# Values estimated by a neural network for possibly hypothetical materials

formula  symmetry  functional  N(EF) including spin-orbit coupling [per eV per atom]
Nb5Mo4Rh  P4/mmm  ML-r2SCAN meta-GGA  0.615